{"formula": "Mn₃ZnBr₈", "sg": "R3̄m, No. 166", "xc": "ML-r2SCAN+U+rVV10", "mean electron mass [electron masses]": 0.57}
{"formula": "YSc4P2RhO12", "sg": "P-1", "xc": "ML-r2SCAN+U", "mean electron mass [electron masses]": 3.9}
{"formula": "Ca2NiMoO6", "sg": "Cmm2", "xc": "ML-r2SCAN+U", "mean electron mass [electron masses]": 3.4}
{"formula": "Ag₂MgSnS₄", "sg": "Pc, No. 7", "xc": "ML-r2SCAN, without spin-orbit coupling, over all directions", "mean electron mass [electron masses]": 0.230}
{"formula": "PH₅C₈Cl₅", "sg": "P2₁, No. 4", "xc": "ML-r2SCAN+rVV10", "mean electron mass [electron masses]": 4.6}
{"formula": "BaSr₂Sn₃O₉", "sg": "C2, No. 5", "xc": "ML-r2SCAN, without spin-orbit coupling, over all directions", "mean electron mass [electron masses]": 0.30}
{"formula": "CsRbSe2", "sg": "P-62m", "xc": "ML-r2SCAN+rVV10", "mean electron mass [electron masses]": 0.44}
{"formula": "RbNaBeCl₄", "sg": "P2₁/m, No. 11", "xc": "ML-r2SCAN+rVV10", "mean electron mass [electron masses]": 0.43}
{"formula": "BaCaSn8(PO4)12", "sg": "P-1", "xc": "ML-r2SCAN", "mean electron mass [electron masses]": 0.61}
{"formula": "NiC₂O₄·2H₂O", "sg": "Fddd, No. 70", "xc": "ML-r2SCAN+rVV10", "mean electron mass [electron masses]": 6.0}
{"formula": "Nb₃SIBr₆", "sg": "P3m1, No. 156", "xc": "ML-r2SCAN+rVV10", "mean electron mass [electron masses]": 2.8}
{"formula": "YAg3PdO4", "sg": "C2/c", "xc": "ML-r2SCAN", "mean electron mass [electron masses]": 1.02}
{"formula": "manganese(III) arsenate", "sg": "Pbcn, No. 60", "xc": "ML-r2SCAN+U", "mean electron mass [electron masses]": 1.32}
{"formula": "C₁₁H₁₀O₃", "sg": "P2₁, No. 4", "xc": "ML-r2SCAN+rVV10", "mean electron mass [electron masses]": 7.1}
{"formula": "C₁₃H₁₄N₄OS", "sg": "P2₁, No. 4", "xc": "ML-r2SCAN+rVV10", "mean electron mass [electron masses]": 6.6}
{"formula": "C₁₃H₁₃ClN₂O", "sg": "P1̄, No. 2", "xc": "ML-r2SCAN+rVV10", "mean electron mass [electron masses]": 6.0}